Task: estimate the ML-r2SCAN+rVV10 result for Cd3SnY2 (Pmc21).
Answer: DOS at E<sub>F</sub> with SOC 0.370 per eV per atom